crystal, space group, method, resistivity–mean free path product (ρλ) [×10⁻¹⁶ Ω m²]
VCo3IrPdPt10, I-4m2, ML-r2SCAN, 12.6
Ra6Ti6Ga2BiP3, P63/mmc, ML-r2SCAN, 61.2
CaYZnAu6, R-3m, ML-r2SCAN, 14.5
Co3NiTe4, Cm, ML-r2SCAN, 42.6